Estimated by a model fitted to DFT

HfZrO4 (Pc), Ga on Hf's site next to Ge on Hf's site, an ordered alloy / estimated HSE06 / binding energy (Fermi level at mid-gap): 0.32 eV
polar orthorhombic HfO2 (Pca21), nearest-neighbour configuration of one I atom in place of a host O atom and O at an interstitial site / ML-estimated HSE06 / binding energy in the neutral charge state: 3.33 eV
zinc-blende SiGe, first-neighbour pair formed by the Na_i defect and Sb occupying one Si site, an ordered alloy / ML-estimated HSE06 / binding energy of the complex formed via Sb_Si(+1) + Na_i(+1) + 2 e⁻ → Sb_Si–Na_i(0): 0.1 eV
4H-SiC (P63mc), substitutional N on the Si sublattice paired with a Na_i interstitial / estimated HSE06 / binding energy (positive if they attract) (Fermi level at mid-gap): 0.3 eV
C (Fd-3m), first-neighbour pair formed by the Bi-on-C substitution and the As_C substitutional defect / ML-predicted HSE06 / pair binding energy for a Fermi level at mid-gap: -1.64 eV
C-type Y2O3, gallium in place of one yttrium atom next to a Te_O substitution / ML-HSE06 / binding energy (positive if they attract) (Ga_Y(-2) + Te_O(0) → Ga_Y–Te_O(-2)): 1.47 eV
alpha-quartz SiO2 (P3221), I in place of one O atom next to a Cu atom at an interstitial site / estimated HSE06 / defect-pair binding energy for I_O(+1) + Cu_i(+2) → I_O–Cu_i(+3): -1.2 eV
zinc-blende AlAs (F-43m), complex of niobium substituting for aluminum and sulfur at an arsenic site / ML-predicted HSE06 / fixed-charge binding energy for Nb_Al(-1) + S_As(+1) → Nb_Al–S_As(0): 0.89 eV
cubic BN, Zr occupying one B site paired with an interstitial Na atom at nearest-neighbour distance / estimated HSE06 / stabilization energy of the pair in Zr_B(0) + Na_i(+1) → Zr_B–Na_i(+1): 0.86 eV
rutile GeO2 (P42/mnm), single K atom replacing Ge in the first coordination shell of Br occupying one O site / ML-estimated HSE06 / energy gain upon Br_O(+1) + K_Ge(-3) → Br_O–K_Ge(-2): 1.71 eV
zinc-blende GaSb, complex of Re on the Ga site and a Zn_Ga substitution / ML-HSE06 / binding energy (positive if they attract) (Re_Ga(0) + Zn_Ga(-1) → Re_Ga–Zn_Ga(-1)): 0.05 eV
bixbyite In2O3 (Ia-3), nearest-neighbor pair of substitutional Nb on the In sublattice and a C_O substitution / ML-predicted HSE06 / binding energy for C_O(+2) + Nb_In(+2) + 4 e⁻ → C_O–Nb_In(0): 0.96 eV
m-ZrO2, N_O substitution beside Cu on the Zr site / surrogate HSE06 / fixed-charge binding energy for Cu_Zr(0) + N_O(+5) → Cu_Zr–N_O(+5): 2.68 eV
periclase (MgO), nearest-neighbor pair of a Mg vacancy and Fe replacing a Mg atom / ML-HSE06 / neutral-state association energy: 4.12 eV
bulk 2H-WSe2, As on W's site next to interstitial Ni / ML-HSE06 / binding energy (attraction positive) for As_W(-1) + Ni_i(+1) → As_W–Ni_i(0): 0.66 eV
wurtzite GaN, 1NN complex of Al at a site normally held by Ga with a single Ni interstitial / ML-estimated HSE06 / E_B (neutral): 0.05 eV
zinc-blende GaAs (F-43m), In_Ga substitution next to Ta replacing a Ga atom / ML-HSE06 / binding energy for all-neutral constituents: 0.06 eV
corundum (Al2O3), Li on Al's site next to Mo on Al's site / surrogate HSE06 / equilibrium binding energy at the conduction band's bottom: -1.21 eV
beta-Ga2O3 (C2/m), vacancy on the gallium site beside an arsenic atom occupying an oxygen site / ML-estimated HSE06 / pair binding energy (As_O(+1) + v_Ga(-1) → As_O–v_Ga(0)): 4.92 eV
zinc-blende InP, P_In-Fe_i complex / ML-HSE06 / binding energy (positive if they attract) (Fermi level at mid-gap): 0.18 eV
2H-MoS2 (P63/mmc), substitutional Ti on the Mo site and one Sr atom in place of a host Mo atom on neighbouring sites / estimated HSE06 / defect-pair binding energy for Sr_Mo(0) + Ti_Mo(-1) → Sr_Mo–Ti_Mo(-1): 0.94 eV
rutile SnO2 (P42/mnm), Hf substituting for Sn paired with a Mg atom occupying a Sn site / ML-HSE06 / binding energy of the complex formed via Hf_Sn(0) + Mg_Sn(-2) → Hf_Sn–Mg_Sn(-2): 0.25 eV
CuAu-type InGaAs2, complex of the C_In substitutional defect and a single O atom replacing As at nearest-neighbour separation, an ordered alloy / surrogate HSE06 / binding energy (positive if they attract) (Fermi level at the conduction band's bottom): 0.92 eV
bixbyite Sc2O3, H_i-Na_i pair / ML-estimated HSE06 / complex binding energy, H_i(-1) + Na_i(+1) → H_i–Na_i(0): 0.54 eV
ZrSiO4 (I41/amd), Y_Zr-Zn_Si pair / surrogate HSE06 / energy lowering upon pairing, Y_Zr(-1) + Zn_Si(-2) → Y_Zr–Zn_Si(-3): -0.68 eV
rutile TiO2 (P42/mnm), fluorine in place of one oxygen atom paired with a magnesium atom occupying a titanium site / ML-estimated HSE06 / binding energy of the +1 complex: 0.36 eV
wurtzite AlN, nearest-neighbour pair of Hf occupying one Al site and Mo at a site normally held by Al / ML-predicted HSE06 / binding energy of the neutral pair: 1.43 eV
zinc-blende GaP, Ti replacing a Ga atom paired with a Co_i interstitial / ML-predicted HSE06 / E_B (neutral): 0.83 eV
hafnon, HfSiO4, 1NN complex of the Al-on-Si substitution with La occupying one Si site / ML-estimated HSE06 / binding energy for E_F pinned at mid-gap: -0.34 eV
wurtzite BeO (P63mc), Ag_Be-Nb_Be complex / surrogate HSE06 / association energy for Ag_Be(0) + Nb_Be(+2) → Ag_Be–Nb_Be(+2): 1.7 eV
beta-Si3N4 (P63/m), H at an interstitial site next to one Ga atom in place of a host Si atom / ML-HSE06 / binding energy for all-neutral constituents: 4.39 eV
tungstenite (WS2) (P63/mmc), Ti on W's site next to interstitial Cr / estimated HSE06 / binding energy with the Fermi level at the conduction band's bottom: 1.17 eV